Read every value below as a machine-learned estimate of what the stated method would give, not as a calculation or measurement. Some random noise has been added.

Note that the ML-HSE06 pairing energy for neutral pair from neutral constituents (positive if bound) for As on Se's site next to interstitial Li in 2H-WSe2 (P63/mmc) is 1.4 eV.
The short answer is that the ML-HSE06 binding energy (positive if they attract) (between neutral defects) for a vacancy–manganese defect pair ($\mathrm{Vac_{N}}$–$\mathrm{Mn_{B}}$) in c-BN is about 2.4 eV.
Our ML-HSE06 estimate of the binding energy (positive if they attract) (between neutral defects) for Mn on Ga's site next to Nb on Ga's site in β-Ga2O3 (C2/m) is 0.0 eV.
For a complex of a W interstitial and Se substituting for O in ceria (cerium dioxide), we find the ML-HSE06 complex binding energy (positive means attraction) for neutral defects to be -0.28 eV.
The binding energy (positive if bound) for neutral defects for the Zn vacancy paired with Cr in an interstitial position in zincblende TeZn, according to ML-HSE06, is about 4.0 eV.
System: the (N$_\text{O}$ + Sr$_\text{Al}$) complex in rhombohedral lanthanum aluminum oxide (R$\bar{3}$c, rhombohedral); functional: ML-HSE06; binding energy E$_b$ (neutral defects, isolated defects minus complex): 0.5 eV.
Modelling a Zr–Ti defect pair (Zr$_{\mathrm{i}}$–Ti$_{\mathrm{i}}$) in monoclinic HfO$_2$ (P2$_1$/c) with ML-HSE06, one finds that the pairing energy for neutral pair from neutral constituents (positive if bound) is about -0.4 eV.
For reference, the ML-HSE06 complex binding energy (neutral pair from neutral constituents, positive if bound) for the complex formed by Li at an interstitial site and an Y dopant on a B site in c-BN is about 0.4 eV.
